Surrogate-model predictions

* m-HfO2, Be–Lu complex (Be_Hf–Lu_Hf): ML-HSE06 binding energy (positive if they attract) (Fermi level at the host's own trapped hole's level) 0.96 eV
* diamond cubic Si in Fd-3m, S–Co complex (S_Si–Co_i): ML-predicted HSE06 (remark: shallow levels aren't counted) transition level above valence band (+1/0) 1.01 eV